Neural-network predictions for real and hypothetical materials

Task: estimate the ML-r2SCAN with HSE06's shift result for amorphous AlSiHfON (20.6 at.% Al, 11.5 at.% Si, 9.1 at.% Hf, 32.4 at.% O and 26.5 at.% N) (remark: a learned potential made the glass; this method failed a lab check).
Answer: estimated Tauc gap 4.23 eV

Q: What does ML-r2SCAN+rVV10 with HSE06 band edges give for Pm-3m LaMg(100) on R-3c AlF3(0001) (remark: this method failed a lab check)?
A: The electron barrier is 2.03 eV.